ML estimates for possibly hypothetical materials (not first-principles results):

We ran ML-r²SCAN on La2Pt3ZnGa4 (space group No. 115) and found that its density of states at the Fermi level is 0.591 per eV per atom.
We ran ML-r²SCAN on BaPt3Zn2 (space group P6/mmm) and found that its D(EF) is 0.304 per eV per atom.